## amorphous Sb47In21W17Ga15 oxide
ML-r2SCAN meta-GGA results
remark: a learned potential made the glass
static relative permittivity: 13.9